Q: What does ML-r²SCAN+rVV10 shifted to the HSE06 gap give for Al2Br8Ge [C2/m]?
A: The n(0) is 1.94.

Task: estimate the ML-r²SCAN+rVV10 shifted to the HSE06 gap result for Ga3InP4 [P31m].
Answer: n(0) 2.98

Task: estimate the ML-r²SCAN shifted to the HSE06 gap + SOC result for CaSrTe4 [P4/nbm].
Answer: n(0) 3.08

Q: What does ML-r²SCAN shifted to the HSE06 gap give for AgF6Sb [P-1]?
A: The n(0) is 1.518.